These calculated values have been blurred a little, so none is exact.

Our approximate HSE06 estimate of the transition level above valence band (0/-1) for Ga on Si's site next to Sn on Si's site in alpha-quartz SiO2 (P3221) is about 1.11 eV.
Note that the approximate r2SCAN vacancy formation energy for diffusion of Cu-site Ru via Cu vacancies in copper (Cu) is 1.84 eV.
Approximate HSE06 | a defect pair of antisite Zn on the Ga sublattice and a Ga vacancy defect in indium gallium zinc oxide (InGaZnO₄) (P2/m, no. 10, alloy with ordered site occupancy) (remark: the host may rearrange around Zn_Ga–v_Ga(+2); Zn_Ga–v_Ga(+2) has rearranged away from the named sites; Zn_Ga–v_Ga(+1) can rearrange into a lower defect; the host may rearrange around Zn_Ga–v_Ga(+1)) | transition level above valence band (+2/+1) | 0.23 eV
[approximate r2SCAN] The unrelaxed work of separation for BaHf in contact with amorphous HfO₂ (remark: a learned potential made the glass) is about 2.4 J/m².
The approximate HSE06 + spin-orbit coupling result for the segregation energy from the bulk of As for Ge in plane 3 (site 4, with 4 Si as neighbours) at a contact of amorphous Ni0.50(Si,Ge)0.50 on Si0.5Ge0.5, sample 2 is -0.63 eV.
When HgMgTe (Hg fraction 0.5)/CdTe, pseudomorphic on CdTe(001) is treated with approximate HSE06 + spin-orbit coupling, the electron barrier from the first layer into the second is about 0.0 eV.
What does approximate PBE0 give for the binding energy (positive if they attract) (Zr_Hf(0) + v_O(-1) → Zr_Hf–v_O(-1)) of Zr on Hf's site next to a vacancy of O in monoclinic HfO2 (P21/c)? -0.2 eV.
The short answer is that the approximate HSE06 shift of the band offsets (GaAs less Ge) for Sn_Ge at the GaAs/Ge(001) heterointerface (1.55·10¹⁴ at./cm²) is about -0.01 eV.
For Sb substituting for Ge or Si at the Ge/Si(111) heterointerface (1.95·10¹⁴ at./cm²), the energy relative to the main interface site (in place of Si, in the interior of Si) expected from approximate r2SCAN is -0.08 eV.
Within approximate HSE06 + spin-orbit coupling, the electron barrier from the first layer into the second for GaP/AlP, pseudomorphic on GaP(110) comes to -0.69 eV.
